Machine-learning estimates, not calculations

With estimated HSE06, we obtain for a complex of an interstitial vanadium atom and an iron-for-hafnium substitution in baddeleyite-type HfO2 an E_b (neutral pair from neutral constituents, positive if bound) of 4.7 eV.